Estimates for ideal, clean interfaces

film of tetragonal NbP(001) on tetragonal AgInSe2(110) by estimated r²SCAN+rVV10 (remark: this method failed a lab check: work of separation) → work of separation 2.42 J/m²
Fm-3m SrF2(111) on Cmcm SnSe(010) by estimated r²SCAN+rVV10 → work of separation 0.28 J/m²
film of cubic HfRu(100) on tetragonal AlGaAs2(001) [zincblende (100)] by estimated r²SCAN+rVV10 (remark: this method failed a lab check: work of separation) → work of separation 2.94 J/m²
film of tetragonal Pd4Se(001) on rhombohedral NaInSe2(10-14) by estimated r²SCAN+rVV10 (remark: this method failed a lab check: work of separation) → work of separation 1.47 J/m²